Approximate values from a learned model for known or invented materials (not calculations)

Al0.375Ga0.625As0.5625Sb0.4375/AlP heterojunction on a (001) InP substrate by ML-HSE06 + spin-orbit coupling (remark: this method failed a lab check) => VBO (Al0.375Ga0.625As0.5625Sb0.4375 relative to AlP) 0.85 eV
ZrRhP [Pnma], P migration by the interstitial mechanism, path: the easiest by ML-r2SCAN on a learned potential's paths => migration barrier 1.61 eV
KNbO3/AgNbO3 on Sr0.5Pb0.5TiO3(001) by an ML model of a dielectric-dependent hybrid + spin-orbit coupling (remark: this method failed a lab check) => VBO (KNbO3 relative to AgNbO3) -0.81 eV
Cs3NaW2S8 [Pc] by ML-HSE06+D3 => estimated bandgap energy 2.62 eV
V4GaPt2 [Cmcm, orthorhombic], neutral Pt vacancy (Vac_Pt), Pt-rich by ML-r2SCAN => formation energy E_f 3.11 eV
ScTi5N4 [C2/m, monoclinic] by ML-PBEsol => rigidity modulus 123 GPa
CaPdAuGe2 [I-4m2, tetragonal] by ML-r2SCAN => B0 93 GPa
Mg7AlAsTe7 [Pmm2, orthorhombic], carriers: holes by ML-HSE06 with spin-orbit coupling where it matters, averaged at 300 K, over all directions => average effective mass of holes with the HSE06 hybrid functional 0.77 m₀
AlGaN2(000-1)–Pt5Ga3 interface by ML-r2SCAN with HSE06 band edges (remark: this method failed a lab check) => n-type SBH 2.26 eV
Rb2LiIrI6 [C2/m] by ML-r2SCAN+U+rVV10 => effective mass of electrons 0.77 m₀
a-SiBON (28.6 at.% Si, 10.1 at.% B, 39.2 at.% O and 22.1 at.% N) by ML-r2SCAN+rVV10 (remark: a learned potential made the glass) => energy of formation -2.10 eV/atom
gold(I) nitride [Pm-3m, cubic], Au hopping between interstitial positions, ion charge: 1, path: the easiest by ML-r2SCAN on a learned potential's paths => migration barrier 0.48 eV
orthorhombic strontium fluoride, Na on the Sr site (Na_Sr) by ML-HSE06 (remark: further charges may be stable) => (0/−1) acceptor level above the valence band 1.12 eV
a-Se-Sr-As (27 at.% Sr and 24 at.% As, balance Se) by ML-r2SCAN with HSE06's shift (remark: a learned potential made the glass; this method failed a lab check) => estimated band gap energy by the Tauc method 2.02 eV
amorphous SiO2/HfO2 interface modified by an oxide layer of 50 at.% Ra and 50 at.% Tl on a cation basis by ML-r2SCAN (remark: a learned potential made the glass; this method failed a lab check; the HfO2 is largely crystalline) => threshold-voltage change (ΔVTH) -1.298 V
RbLa2TaO6 [P6/mcc, hexagonal] by ML-r2SCAN => effective mass of electrons 1.26 m₀
Fr3Sc2F9 [R-3c, rhombohedral], (11-20) surface plane, from the bulk band edges by ML-HSE06 => ionization energy 8.59 eV
PbSbAsO5 [C2/m, monoclinic], (110) surface plane, from the bulk band edges by ML-HSE06 => ionization energy 6.26 eV
tetragonal MoB(001)/orthorhombic AgCu2PS4(010) interface by ML-r2SCAN+rVV10 with HSE06 band edges (remark: this method failed a lab check) => n-type SBH 1.51 eV
β-Ga2O3(010)–Zr2Ga interface by ML-r2SCAN => areal energy density of the interface -1.48 J/m²
ordered Ta0.5Nb0.5O2 [C2/m, monoclinic] by ML-r2SCAN => effective mass of electrons 1.40 m₀
SrCa3Mn4O10 [Cmmm], (021) surface, from the bulk band edges by ML-r2SCAN+U => ionization energy 3.90 eV
YMgInCl6 [P-31c] by ML-r2SCAN+rVV10 => hole effective mass mh* 0.92 m₀
AgCo8 [I4/mmm], (631) surface by ML-r2SCAN => workfunction 4.44 eV